Estimated by a model fitted to DFT

formula & space group & system & method & remark & result \\
\hline
3C-SiC & - & K_Si-Mn_Si complex & surrogate HSE06 & shallow levels aren't counted & E(+2/+1) − E_VBM 0.12 eV \\
rutile GeO2 & - & Cu_Ge-Ge_i pair & estimated HSE06 & shallow levels aren't counted & E(+2/+1) − E_VBM 1.55 eV \\
Si2N2O & Cmc21 & H atom at an interstitial site beside Li at a Si site & surrogate HSE06 & shallow levels aren't counted & thermodynamic charge transition level (-1/-2) from the valence band 2.26 eV \\
bixbyite In2O3 & Ia-3 & 1NN complex of one F atom in an interstitial position with substitutional K on the In site & ML-predicted HSE06 & shallow levels aren't counted & thermodynamic 0/-1 level above the valence band 0.97 eV \\
polar orthorhombic HfO2 & - & Mo on Hf's site next to W on Hf's site & estimated HSE06 & shallow levels aren't counted & position of the -6/-8 level above the VBM 5.77 eV \\
ZnTe & F-43m & C_Te-Fe_Zn complex & estimated HSE06 & shallow levels aren't counted & -1/-2 charge-state transition energy above the VBM 0.93 eV \\
wurtzite GaN & P63mc & Mo_Ga-Sn_Ga complex & ML-estimated HSE06 & shallow levels aren't counted & +4/+3 level relative to the VBM 0.29 eV \\
Hf0.5Zr0.5O2 in hafnia's polar orthorhombic form, with Hf and Zr in alternate (001) planes & - & single F interstitial with the Be-on-Hf substitution as its nearest neighbour & estimated HSE06 & shallow levels aren't counted & position of the -1/-3 level above the VBM 2.01 eV \\